Learned estimates of DFT results for materials that may not exist:

Crystal, Space group, Case, Method, Result
KNaSnAs2, "C2/m, No. 12", -, ML-r²SCAN+rVV10 shifted to the HSE06 gap, zero-frequency electronic birefringence Δn(0) 0.43
LaAsN, "I4/mmm, No. 139", -, ML-r²SCAN, spectral reflectance R(λ) at 650 nm 41.7 %
KHoS2, R-3m, -, ML-r²SCAN+rVV10, universal elastic anisotropy index 0.52
SrVF6, "R-3m, No. 166", "(11-20) facet, from the bulk band edges", ML-r²SCAN+U, conduction band minimum below the vacuum level 5.95 eV